TiSe (titanium monoselenide) in P-6m2, No. 187, (0001) surface plane; ML-r2SCAN; E_vac − E_F: 4.98 eV
AlAs0.25P0.75/AlAs on Si(001); ML-HSE06 + spin-orbit coupling (remark: this method failed a lab check); conduction band offset ΔE_c (positive if lower in AlAs0.25P0.75): 0.18 eV